Estimated by a model fitted to DFT

## Pm-3m iron rhodium (110) deposited on Fm-3m thorium monophosphide (100)
ML-estimated r2SCAN+rVV10 results
work of separation: 2.38 J/m²

## Fm-3m silver(110) deposited on I4/mcm Ba3TiS5(001)
ML-estimated r2SCAN+rVV10 results
remark: this method failed a lab check: work of separation
work of separation: 0.83 J/m²

## Pm-3m SrTl(111) deposited on R-3m B13C2(0001)
ML-estimated r2SCAN+rVV10 results
work of separation: 2.57 J/m²

## Fm-3m argon(100) deposited on R-3m KSmS2(0001)
ML-estimated r2SCAN+rVV10 results
work of separation: 0.08 J/m²

## Fm-3m Co2MnSi(110) deposited on Fm-3m potassium chloride (110)
ML-estimated r2SCAN+rVV10 results
remark: this method failed a lab check: work of separation
work of separation: 0.45 J/m²

## Fm-3m Cu(111) on Pm-3m LaPb3(111)
ML-estimated r2SCAN+rVV10 results
work of separation: 2.04 J/m²

## Pnma molybdenum digermanide (001) deposited on Fm-3m SnF3(111)
ML-estimated r2SCAN+rVV10 results
remark: this method failed a lab check: work of separation
work of separation: 1.36 J/m²

## I-42d copper gallium sulfide (110) deposited on Cmcm Gd3NbO7(100)
ML-estimated r2SCAN+rVV10 results
work of separation: 1.41 J/m²

## Pm-3m NdCd(100) on P21/c SrNb2O6(010)
ML-estimated r2SCAN+rVV10 results
remark: this method failed a lab check: work of separation
work of separation: 2.02 J/m²

## I41/amd titanium dioxide (101) deposited on P42/mnm manganese(II) fluoride (100)
ML-estimated r2SCAN+rVV10 results
work of separation: 0.62 J/m²

## C2/m titanium monoxide (201) deposited on I4/mmm tungsten disilicide (101)
ML-estimated r2SCAN+rVV10 results
work of separation: 2.84 J/m²

## cadmium(0001) on Sr-terminated strontium hafnate (010)
ML-estimated r2SCAN+rVV10 results
remark: this method failed a lab check: a work of adhesion's change between two substrates
work of separation: 0.7 J/m²

## P6/mmm iron monostannide (10-10) deposited on C2/m Ta2Te3(20-1)
ML-estimated r2SCAN+rVV10 results
work of separation: 0.65 J/m²

## Fm-3m cobalt(110) deposited on Fm-3m lead sulfide (111)
ML-estimated r2SCAN+rVV10 results
remark: this method failed a lab check: work of separation
work of separation: 2.03 J/m²

## I4/mmm indium(001) deposited on Fm-3m copper(111)
ML-estimated r2SCAN+rVV10 results
work of separation: 2.07 J/m²

## Pm-3m YMg(100) deposited on Fm-3m hafnium nitride (100)
ML-estimated r2SCAN+rVV10 results
work of separation: 1.91 J/m²

## Fm-3m lanthanum monoselenide (100) deposited on I-42m silver zinc tin sulfide (001)
ML-estimated r2SCAN+rVV10 results
remark: this method failed a lab check: work of separation
work of separation: 1.5 J/m²

## P6/mmm NdGa2(10-12) on P63/mmc Zr2InN(0001)
ML-estimated r2SCAN+rVV10 results
work of separation: 2.97 J/m²

## cerium(001) on lithium niobate (11−20)
ML-estimated r2SCAN+rVV10 results
remark: this method failed a lab check: a work of adhesion's change between two substrates
work of separation: 2.12 J/m²

## Pnma NaMgF3(010) on Cmcm InPO4(011)
ML-estimated r2SCAN+rVV10 results
work of separation: 1.09 J/m²

## C2/m Al2O3(100) on Cc Cu2GeSe3(010)
ML-estimated r2SCAN+rVV10 results
work of separation: 0.27 J/m²

## silver(111) on magnesium tungstate (−111)
ML-estimated r2SCAN+rVV10 results
remark: this method failed a lab check: a work of adhesion's change between two substrates
work of separation: 0.52 J/m²

## F-43m copper(I) chloride (110) deposited on Fddd SrN6(001)
ML-estimated r2SCAN+rVV10 results
work of separation: 0.44 J/m²

## cerium(001) on magnesium oxide (001)
ML-estimated r2SCAN+rVV10 results
remark: this method failed a lab check: a work of adhesion's change between two substrates
work of separation: 0.77 J/m²